Calculated results with some random noise added

Q: What does approximate HSE06 give for the Sr_Hf-H_i pair in HfO2 in Pca21 (remark: the host may rearrange around Sr_Hf–H_i(+2); the host may rearrange around Sr_Hf(+1))?
A: The stabilization energy of the pair in Sr_Hf(+1) + H_i(+1) → Sr_Hf–H_i(+2) is -0.28 eV.

Q: What does approximate HSE06 give for the 1NN complex of the C_O substitutional defect with F at a site normally held by O in α-Al2O3 in R-3c (remark: C_O–F_O(+5) may not be converged; the host may rearrange around C_O–F_O(+5); C_O(+4) may not be converged)?
A: The fixed-charge binding energy (q = +5) is -1.02 eV.